Estimated by a model fitted to DFT

According to estimated HSE06 hybrid DFT, a nearest-neighbor N_O–N_i pair in monoclinic hafnium oxide (space group P21/c) has a binding energy (positive if they attract) (N_O(+2) + N_i(+2) → N_O–N_i(+4)) of 0.96 eV.